These notes report only estimates from a machine-learned model of what the named methods would give, not calculations or measurements. Some random noise has been added.

Surrogate HSE06 | substitutional Te on the Si site in the first coordination shell of Sb on a host lattice site in silicon | pair stabilization energy (energy saved by combining two neutral defects into a neutral complex) | about 0.20 eV
Surrogate HSE06 predicts the incremental interstitial binding energy for an interstitial Li atom held at the B3V complex in germanium (remark: all defects neutral) to be 2.1 eV.
In this work, the work of separation (relaxed, with the impurity staying on whichever surface gives the lower energy) for an overlayer of Rh(111) on LiF(001) (rock salt structure) with 6.9 S atoms per square nanometre at the buried interface (remark: not checked against measurements) at the surrogate r2SCAN level is 0.0 J/m².
The surrogate r2SCAN+rVV10 number for the relaxed adhesion energy (work per area to split the interface, minimized over which surface keeps the impurity) of the CuAu(101)/TaSi2(11-21) (C40 structure) stack with 9.6e14 F atoms per square centimetre between the layers (remark: this method has passed no lab check, and failed one on pairs that react) is 0.28 J/m².
The surrogate r2SCAN relaxed adhesion energy (work per area to split the interface, minimized over which surface keeps the impurity) for an interface holding S impurities at 9.9e14 cm⁻² between Pt(111) and fluorite-type SrF2(110) (remark: not checked against measurements) is 0.1 J/m².
If you need the binding energy for a single F atom replacing O and one Cl atom in an interstitial position side by side in wurtzite BeO (remark: all defects neutral), surrogate HSE06 gives about 5.1 eV.
[surrogate r2SCAN] The energy of segregation (dopant at the optimal interface site minus dopant in the semiconductor) for an extra H atom between lattice sites at the plane of contact between Zr2Si (relaxed from COD 2310931) and Ge(111) (remark: an idealized interface) is about -1.7 eV.
The short answer is that the surrogate HSE06 binding energy (energy released when two neutral defects form a neutral pair) for the N-on-S substitution directly beside a single Mn interstitial in bulk 2H-MoS2 is about 2.0 eV.
In the case of Pd on the Ge sublattice adjacent to a single Bi atom replacing Ge in Ge, the neutral complex binding energy from surrogate HSE06 is about 1.5 eV.
For a system consisting of VIr on Si(111) with an extra Mo atom between lattice sites at the interface (remark: an idealized interface), the surrogate r2SCAN segregation energy per dopant atom is -1.6 eV.
For a complex of one vacancy and three P on adjoining lattice sites in Si (Fd-3m) after capturing one Zn atom in an interstitial position, the trapping energy (energy released when the neutral cluster binds one more neutral interstitial) expected from surrogate HSE06 is about 4.9 eV.
For Sc-ended aluminium diboride-type ScB2(0001) coated with Bi(0001), with 8.1 atoms of Zr per square nanometre at the boundary (remark: not checked against measurements), we find the surrogate r2SCAN relaxed separation work to be 1.9 J/m².
For the B2Bi2V cluster in silicon (remark: all defects neutral), the overall binding energy at the surrogate HSE06 level of theory is 5.4 eV.
[surrogate r2SCAN] The bulk-to-interface transfer energy (dopant energy at the best interface site minus that in the semiconductor) for an extra Fe atom between lattice sites at the IrGa/Si(110) interface (remark: an idealized interface) is -2.5 eV.
Here the binding energy (neutral pair relative to its separate neutral parts, positive if bound) for a pair of adjacent defects in SiGe (F-43m) comprising W at a site normally held by Ge and a single B atom replacing Si is given by surrogate HSE06 as 0.2 eV.
The table lists the surrogate r2SCAN relaxed work of adhesion for Pd(001)/delafossite-type PtCoO2(01-12) with 8.7 atoms/nm² of H between film and substrate (remark: not checked against measurements) as 1.4 J/m2.
We report the surrogate r2SCAN segregation energy (final minus initial energy as the dopant leaves the semiconductor interior for the best interface site) for the Nb5Si3/SiGe(001) interface with C at an interstitial site (remark: an idealized interface) as about -2.97 eV.
